Estimates, from a fitted model

# ML-estimated band-gap energy [eV]; ML-estimated Debye temperature [K]; ML-estimated ion-clamped dielectric constant; ML-estimated room-temperature thermal conductivity [W/(m K)]
Eu2Mn2S2O3 = 1.39 311 6.7 3.2
Sr0.1Ca1.9Si (Pnma) = 1.37 360 13.1 1.6
Cs₄Nb₀.₃Ti₂.₇S₁₄ = 1.69 184 4.84 0.8
As0.08N0.92 = 4.84 191 2.54 2.3
ZnAs₂S₄ = 2.19 215 6.9 1.5
InSbSe₄ = 1.16 173 10.1 1.1
monoclinic LaNaGeS₄ (P2₁) = 3.28 243 5.1 1.3
HfTe₀.₀₈S₁.₉₂ = 1.57 231 7.4 4.8
VSrRbO₄ = 3.79 316 3.17 1.8
tetragonal Cu₀.₅₉Ga₀.₅₄₆₂In₀.₀₂₈₇Ge₀.₄₂S₂ (I4̄2d) = 2.40 322 6.3 2.2
Sr₀.₀₅Ca₀.₉₅TiO₃ = 3.33 631 5.4 3.6
Y6SiO12 = 5.79 519 3.57 3.1
AgV₆ScTe₂O₂₃ = 2.27 375 4.02 2.0
CuAl₂S₄ = 1.47 375 6.7 2.4
Ga₂Se₀.₂₄Te₂.₇₆ = 1.14 198 8.6 1.6
Rb₂Hg₃Al₄S₈Se₂ = 2.79 189 4.80 0.54